Every entry in this file is a machine-learned estimate of what the listed functional would return, not a calculated or measured result. Some random noise has been added.

We consider the Sb2V complex in α-germanium with an interstitial Al atom attached, for which the ML-hybrid DFT (HSE06) incremental binding energy (separate cluster and interstitial minus the combined complex, all neutral) is 4.5 eV.
For a system consisting of O on Ge's site next to interstitial Hf in zinc-blende SiGe (F-43m, an ordered alloy), the ML-hybrid DFT (HSE06) binding energy (positive if they attract) (between neutral defects) is 2.57 eV.
ML-hybrid DFT (HSE06) puts the trapping energy (energy released when the neutral cluster binds one more neutral interstitial) for diamond-cubic Ge (Fd-3m) containing an extra Mo atom between lattice sites attached to the vacancy-dopant cluster Be2V at 2.79 eV.
Property: association energy (neutral defects, positive = bound); system: a complex of Be substituting for Ge and N substituting for Si in zinc-blende Si0.5Ge0.5 (modeled as an ordered alloy); ML-hybrid DFT (HSE06) value: 1.5 eV.
Turning to the As-Zn pair (As<sub>Ge</sub>–Zn<sub>Ge</sub>) in diamond-cubic germanium (Fd-3m), the ML-hybrid DFT (HSE06) binding energy (positive if they attract) (between neutral defects) amounts to about 1.7 eV.
In the ML-hybrid DFT (HSE06) description of the Ru–Sc complex (Ru$_\text{i}$–Sc$_\text{Ge}$) in zinc-blende SiGe (ordered alloy phase), the pairing energy (neutral pair from neutral constituents, positive means attraction) is 2.3 eV.
The complex binding energy (positive if bound) for neutral pair from neutral constituents that ML-hybrid DFT (HSE06) assigns to a complex of a substitutional titanium dopant and a substitutional tin dopant in α-Ge is about 0.07 eV.
Property: complex binding energy (neutral pair from neutral constituents, positive if bound); system: the (Znᵢ + N_Si) complex in diamond cubic silicon; ML-hybrid DFT (HSE06) value: 2.6 eV.
Applied to a Ga–C defect pair (GaSi–CGe) in zinc-blende SiGe (ordered arrangement of the alloy atoms), ML-hybrid DFT (HSE06) gives the binding energy (positive if they attract) (between neutral defects) as about 0.5 eV.
If ML-hybrid DFT (HSE06) is used for the Cu interstitial next to the Zn interstitial in zincblende Si0.5Ge0.5 (ordered alloy structure), the resulting association energy for neutral defects (> 0 is attractive) is 0.67 eV.
For a complex of Bi on a lattice site and Mo in an interstitial position (Bi(Ge)–Mo(i)) in Ge, the binding energy (positive if they attract) (between neutral defects) at the ML-hybrid DFT (HSE06) level of theory is 0.7 eV.
With exchange and correlation described by ML-hybrid DFT (HSE06), the incremental interstitial binding energy for α-germanium containing an interstitial B atom attached to the vacancy-centred BeV cluster (remark: all defects neutral) is about 4.84 eV.
